compound & symmetry & theory & color coordinate L* \\
\hline
Sr-In-Pt-Au compound Sr$_{4}$In$_{2}$PtAu$_{4}$ & I$\bar{4}$2m, no. 121 & ML-DFT-r2SCAN & 79 \\
V-Cu compound VCu$_{3}$ & R$\bar{3}$m, no. 166 & ML-DFT-r2SCAN & 83 \\
Ta10In5Te3 & Cmc21 & ML-DFT-r2SCAN & 76 \\
IrNi5 & Cmmm & ML-DFT-r2SCAN & 87 \\
HfMgMn2 & Fm-3m & ML-DFT-r2SCAN & 76 \\
zinc nickel scandium phosphide Zn$_{2}$Ni$_{6}$ScP & C2/m, no. 12 & ML-DFT-r2SCAN & 80 \\
Rh-Zn-Ga compound Rh$_{3}$ZnGa$_{2}$ & P4/mmm, no. 123 & ML-DFT-r2SCAN & 75 \\
Sr-Mg-Ga-In compound Sr$_{2}$Mg$_{4}$GaIn$_{3}$ & P$\bar{4}$m2, no. 115 & ML-DFT-r2SCAN & 76 \\
ZnFe$_{18}$Ge$_{2}$P$_{2}$Au & Pm, no. 6 & ML-DFT-r2SCAN & 79 \\
Ti-Zn-Ni-Ru compound Ti$_{6}$Zn$_{2}$Ni$_{7}$Ru & Pmma, no. 51 & ML-DFT-r2SCAN & 76 \\
Au$_{4}$RhPtTi$_{8}$Sr$_{2}$ & Pm, no. 6 & ML-DFT-r2SCAN & 77 \\
Ti2Fe3NiGe4 & P4/nmm & ML-DFT-r2SCAN & 77 \\
Hf-Ta-Cu-Ni compound Hf$_{3}$Ta$_{6}$Cu$_{2}$Ni & Imm2, no. 44 & ML-DFT-r2SCAN & 81 \\
SrPrPt4 & F-43m & ML-DFT-r2SCAN & 80 \\
Ca2Y3Zn11In4Ge & P4/mmm & ML-DFT-r2SCAN & 83 \\
AgFe$_{2}$Te$_{2}$Se & C2/c, no. 15 & ML-r²SCAN+rVV10 & 69 \\